Rough figures, taken from calculations and perturbed at random

Task: estimate the approximate HSE06 result for the V_Hf-V_O complex in o-HfO2 (space group Pca21) (remark: v_Hf(-4) may not be converged; v_Hf can rearrange into a lower defect).
Answer: binding energy (positive if they attract) (v_Hf(-4) + v_O(+1) → v_Hf–v_O(-3)) 2.14 eV